Machine-learning estimates, not calculations

Compound & Symmetry & System & Functional & Result \\
\hline
bixbyite indium sesquioxide & - & Zr-In pair ($\mathrm{Zr_{In}}$–$\mathrm{In_{i}}$) & ML-estimated DFT-HSE06 & binding energy (positive if they attract) (Zr_In(+1) + In_i(+1) + 2 e⁻ → Zr_In–In_i(0)) -0.14 eV \\
monoclinic zirconium oxide & P2$_1$/c, monoclinic & Ta-Ta pair ($\mathrm{Ta_{Zr}}$–$\mathrm{Ta_{Zr}}$) & estimated DFT-HSE06 & binding energy (positive if they attract) (Fermi level at mid-gap) -0.11 eV \\
alpha-Al2O3 & R-3c & C on Al's site next to Sr on Al's site & ML-DFT-HSE06 & binding energy (positive if they attract) (C_Al(-3) + Sr_Al(-1) + 2 e⁻ → C_Al–Sr_Al(-6)) 1.21 eV \\
beta-gallia & C2/m, monoclinic & Cl-Fe pair ($\mathrm{Cl_{O}}$–$\mathrm{Fe_{i}}$) & ML-predicted DFT-HSE06 & binding energy (positive if they attract) (Cl_O(+1) + Fe_i(+1) → Cl_O–Fe_i(+2)) -0.53 eV \\